Machine-learning estimates, not calculations

[surrogate HSE06] monoclinic HfO2 (P21/c), niobium on the hafnium site next to a Cu_i interstitial: charge-conserving binding energy for Nb_Hf(+1) + Cu_i(+1) → Nb_Hf–Cu_i(+2) = 0 eV
[ML-HSE06] alpha-quartz GeO2 (P3121), complex of indium replacing a germanium atom and an O_i interstitial (remark: shallow levels aren't counted): +2/+1 level, VBM-referenced = 0.06 eV
[ML-estimated HSE06] rock-salt MgO, 1NN complex of a single O vacancy with the F_i defect (remark: shallow levels aren't counted): transition level above valence band (+1/0) = 3.74 eV
[ML-estimated HSE06] α-quartz SiO2 (P3221), nearest-neighbour configuration of Fe on the Si sublattice and Nb substituting for Si: stabilization energy of the pair in Fe_Si(+1) + Nb_Si(+1) → Fe_Si–Nb_Si(+2) = -0.51 eV
[ML-HSE06] monoclinic Ga2O3, P on O's site next to Sc on Ga's site: binding energy for E_F pinned at the conduction band's bottom = -0.38 eV
[surrogate HSE06] bulk 2H-WSe2, Ge-on-W substitution directly beside the H interstitial (remark: shallow levels aren't counted): position of the 0/-1 level above the VBM = 0.19 eV
[ML-HSE06] alpha-Ge, nearest-neighbour pair of a single Se atom replacing Ge and one Mn atom in an interstitial position: energy released by the reaction Se_Ge(+2) + Mn_i(+1) → Se_Ge–Mn_i(+3) = -0.3 eV
[ML-estimated r2SCAN] tetragonal ZrO2, diffusing N interstitials in the -1 charge state: energy barrier for diffusion (excluding formation) = 1.14 eV
[ML-estimated HSE06] diamond cubic Si (Fd-3m), P on the Si site paired with a Na atom at an interstitial site (remark: shallow levels aren't counted): transition level above valence band (+2/0) = 0.84 eV
[ML-predicted HSE06] zinc-blende GaAs, nearest-neighbour pair of substitutional W on the Ga site and the C_As substitutional defect: binding energy (positive if they attract) (Fermi level at mid-gap) = 0.44 eV
[ML-predicted HSE06] zinc-blende InP (F-43m), single Nb atom replacing In adjacent to a single Zn atom replacing In: binding energy (positive if they attract) (Nb_In(0) + Zn_In(-1) → Nb_In–Zn_In(-1)) = 0.03 eV
[estimated HSE06] wurtzite AlN, nearest-neighbor pair of Mg substituting for Al and Cd on the Al site: complex binding energy, Cd_Al(+1) + Mg_Al(0) → Cd_Al–Mg_Al(+1) = 0.19 eV
[ML-HSE06] LaAlO3, Bi_i, q = +1, rhombohedral: hopping barrier for long-range diffusion = 1.08 eV
[estimated HSE06] cubic Y2O3, Fe_Y substitutional defect next to O at an interstitial site: binding energy (positive if they attract) (Fe_Y(0) + O_i(-2) → Fe_Y–O_i(-2)) = 0.35 eV
[ML-estimated HSE06] α-Al2O3 (R-3c), interstitial Li next to interstitial O (remark: shallow levels aren't counted): transition level above valence band (+2/+1) = 0.73 eV
[ML-estimated HSE06] 4H-SiC, substitutional Se on the C sublattice next to a Li interstitial: binding energy for Se_C(0) + Li_i(+1) → Se_C–Li_i(+1) = 0.92 eV
[ML-estimated r2SCAN] YF3, interstitial W atom, q = +3, orthorhombic: migration barrier = 2.14 eV
[ML-predicted HSE06] fluorite CeO2, complex of a carbon atom occupying a cerium site and substitutional germanium on the cerium sublattice (remark: shallow levels aren't counted): thermodynamic charge transition level (+1/0) from the valence band = 0.95 eV
[ML-estimated HSE06] wurtzite GaN (P63mc), La on Ga's site next to interstitial Cl: binding energy in the neutral charge state = 0.49 eV
[surrogate r2SCAN] fluorite CaF2, Ge substituting Ca and migrating via a Ca vacancy [-2]: migration barrier = 1.83 eV
[ML-HSE06] HfZrO4 (Pc), substitutional In on the Hf site with one Co atom in an interstitial position as its nearest neighbour, an ordered alloy: binding energy of the pair in charge state -1 = 0.25 eV
[ML-HSE06] beta-Si3N4 (P63/m), H at an interstitial site adjacent to Ga occupying one N site: binding energy of the pair in charge state -2 = 0.16 eV
[ML-predicted r2SCAN] TiO2, H_i [-1], anatase: migration barrier = 0.72 eV
[ML-predicted HSE06] crystalline InGaZnO4, with Ga and Zn ordered in rows, Mn-on-In substitution as a nearest neighbour of P occupying one Zn site (remark: shallow levels aren't counted): location of ε(+3/+1) above the valence band edge = 2.32 eV